Surrogate-model predictions

compound, method, remark, result
hexagonal Pt2B(0001) on a hcp Os(0001) substrate, surrogate r2SCAN+rVV10, -, ideal work of separation (W_sep) 4.25 J m⁻²
Pd(111)/Ti-terminated Ti3AlC2(0001) interface, surrogate r2SCAN+rVV10, "this method has passed no lab check, and failed one on pairs that react", separation work 5.59 J m⁻²
cubic Si(100) on a tetragonal CuBSe2(101) substrate, surrogate r2SCAN+rVV10, -, ideal work of separation (W_sep) 1.56 J m⁻²
Pbcn V2C(110) on F-43m BeS(100), surrogate r2SCAN+rVV10, this method failed a lab check: work of separation, ideal work of separation (W_sep) 2.71 J m⁻²
hexagonal TaS2(0001) on a cubic ScPd3(111) substrate, surrogate r2SCAN+rVV10, -, ideal work of separation (W_sep) 2.12 J m⁻²
cubic KNiF3(100) on a cubic C(100) substrate, surrogate r2SCAN+rVV10, -, ideal work of separation (W_sep) 1.72 J m⁻²
tetragonal MnGa(001) on a bcc Ta(111) substrate, surrogate r2SCAN+rVV10, -, ideal work of separation (W_sep) 4.37 J m⁻²
Fm-3m PaAs(100) on I4/mcm V5Si3(100), surrogate r2SCAN+rVV10, -, ideal work of separation (W_sep) 3.21 J m⁻²